# A fitted model's guesses for real and hypothetical materials (not first-principles results)

[ML-r²SCAN+rVV10 with HSE06 band edges] rhombohedral LaAlO3(11-20) with a tetragonal BiOF(001) overlayer: VBO (film − the substrate) = -0.69 eV
[ML-r²SCAN] hexagonal Zr12Ge5C8 (0001) surface (space group P-62m): vacuum work function = 5.02 eV